| Formula | Functional | Remark | Static dielectric constant |
|---|---|---|---|
| Ta<sub>0.55</sub>Zn<sub>0.26</sub>Ti<sub>0.19</sub>O<sub>2.015</sub> glass | ML-DFT (r2SCAN) | a learned potential made the glass | 20 |
| amorphous Nb75La13Bi7S5 oxide | ML-DFT (r2SCAN) | a learned potential made the glass | 23 |